Surrogate-model predictions

crystal & method & remark & work of separation [J m⁻²] \\
\hline
CaO(100) covered by Fe$_{2}$O$_{3}$(10$\bar{1}$1) & ML-estimated r²SCAN+rVV10 & - & 1.31 \\
Pm(0001) covered by Hf$_{3}$AlN(010) & ML-estimated r²SCAN+rVV10 & - & 2.83 \\
Rb$_{2}$S$_{3}$(110) covered by Ti$_{5}$Si$_{3}$(0001) & ML-estimated r²SCAN+rVV10 & this method failed a lab check: work of separation & 2.75 \\
MgTiO$_{3}$(0001) covered by V$_{6}$C$_{5}$(0001) & ML-estimated r²SCAN+rVV10 & this method failed a lab check: work of separation & 0.84 \\
PtS(110) covered by AlInN$_{2}$(010) [wurtzite (10-10)] & ML-estimated r²SCAN+rVV10 & - & 1.46 \\
RbAlF$_{4}$(001) covered by Gd$_{2}$Ti$_{2}$O$_{7}$(100) & ML-estimated r²SCAN+rVV10 & - & 0.46 \\
VB$_{2}$(10$\bar{1}$2) covered by TbTe(100) & ML-estimated r²SCAN+rVV10 & - & 2.19 \\
Na$_{3}$Sb(0001) covered by Au(100) & ML-estimated r²SCAN+rVV10 & this method failed a lab check: work of separation & 1.04 \\
NbIr(101) covered by ErSb(100) & ML-estimated r²SCAN+rVV10 & - & 2.44 \\
CuInO$_{2}$(11$\bar{2}$0) covered by Ir(100) & ML-estimated r²SCAN+rVV10 & this method failed a lab check: work of separation & 2.13 \\
P-6m2 WN(10-12) on P63/mmc Zr2InN(0001) & ML-estimated r²SCAN+rVV10 & - & 4.47 \\
Fd-3m MgCu2(100) on Pnma NdBO3(101) & ML-estimated r²SCAN+rVV10 & this method failed a lab check: work of separation & 1.22 \\
AlB2-type YSi$_{2}$(10$\bar{1}$0) covered by LaPt$_{2}$(111) & ML-estimated r²SCAN+rVV10 & - & 2.8 \\
CaO(100) covered by LaCuOS(102) & ML-estimated r²SCAN+rVV10 & - & 0.69 \\
Im-3m W(110) on Ia-3 AgSbF6(110) & ML-estimated r²SCAN+rVV10 & this method failed a lab check: work of separation & 2.82 \\
Fm-3m ScN(100) on Fm-3m MgO(100) & ML-estimated r²SCAN+rVV10 & - & 0.63 \\
TaNi$_{2}$(001) covered by Zr$_{2}$Si(001) & ML-estimated r²SCAN+rVV10 & - & 4.26 \\
CuAlSe$_{2}$(103) covered by Cu(100) & ML-estimated r²SCAN+rVV10 & this method failed a lab check: work of separation & 1.63 \\
CoAl(110) covered by Nb$_{3}$Se$_{4}$(10$\bar{1}$0) & ML-estimated r²SCAN+rVV10 & - & 1.69 \\
WSi$_{2}$(101) covered by LaZn(110) & ML-estimated r²SCAN+rVV10 & - & 2.87 \\
P21/c MoO2(010) on I41/amd LuPO4(110) & ML-estimated r²SCAN+rVV10 & this method failed a lab check: work of separation & 0.99 \\
RbCl(100) covered by SrIn$_{2}$O$_{4}$(001) & ML-estimated r²SCAN+rVV10 & - & 0.6 \\
Cmcm CaSO4(010) on Fmmm Cs2P3(001) & ML-estimated r²SCAN+rVV10 & - & 0.31 \\
film of Pb(001) on NbN(001) & ML-estimated r²SCAN+rVV10 & this method has passed no lab check, and failed one on pairs that react & 0.95 \\